Estimated by a model fitted to DFT

- SrTl(110) [Pm-3m]/Mg3NF3(100) [Pm-3m]: surrogate r2SCAN+rVV10 (remark: this method failed a lab check: work of separation) interface separation energy 0.58 J/m^2
- TaS3(10-1) [P2_1/m]/ZrH2(101) [I4/mmm]: surrogate r2SCAN+rVV10 interface separation energy 1.06 J/m^2
- YOF(01-12) [R-3m]/GaSe(0001) [P6_3/mmc]: surrogate r2SCAN+rVV10 interface separation energy 0.42 J/m^2
- Fm-3m VN(100) on P4/mmm TaRu(111): surrogate r2SCAN+rVV10 interface separation energy 3.27 J/m^2
- Tb(0001) [P6_3/mmc]/Ca4As2O(001) [I4/mmm]: surrogate r2SCAN+rVV10 (remark: this method failed a lab check: work of separation) interface separation energy 1.22 J/m^2
- R-3m PtTe(0001) on I4/m Ba2CaWO6(101): surrogate r2SCAN+rVV10 (remark: this method failed a lab check: work of separation) interface separation energy 0.53 J/m^2
- Fm-3m Cu(110) on P-6m2 WN(10-12): surrogate r2SCAN+rVV10 interface separation energy 3.86 J/m^2
- Im-3m V(100) on I4/m Nb4N5(100): surrogate r2SCAN+rVV10 interface separation energy 4.82 J/m^2
- CoGa(110) [Pm-3m]/Ge(100) [Fd-3m]: surrogate r2SCAN+rVV10 (remark: this method failed a lab check: work of separation) interface separation energy 2.48 J/m^2
- Y2Si2O7(110) [C2/m]/InSe(0001) [P6_3/mmc]: surrogate r2SCAN+rVV10 interface separation energy 0.4 J/m^2
- Ni2Si(001) [Pnma]/ScNiBi(110) [F-43m]: surrogate r2SCAN+rVV10 (remark: this method failed a lab check: work of separation) interface separation energy 2.71 J/m^2
- NiO(100) [Fm-3m]/KDyS2(0001) [R-3m]: surrogate r2SCAN+rVV10 interface separation energy 0.32 J/m^2
- MgAl2O4(100) [Fd-3m]/ZnIn2Se4(001) [I-4]: surrogate r2SCAN+rVV10 interface separation energy 1.07 J/m^2
- ScPt(110) [Pm-3m]/Nd2O2Se(01-11) [P-3m1]: surrogate r2SCAN+rVV10 (remark: this method failed a lab check: work of separation) interface separation energy 1.23 J/m^2
- Ba(110)/MgO(110) stack: surrogate r2SCAN+rVV10 (remark: this method failed a lab check: a work of adhesion's change between two substrates) work of interfacial separation per unit area 1.43 J/m^2
- Be(0001)/LiTaO3(10−10) stack: surrogate r2SCAN+rVV10 (remark: this method failed a lab check: a work of adhesion's change between two substrates) work of interfacial separation per unit area 0.88 J/m^2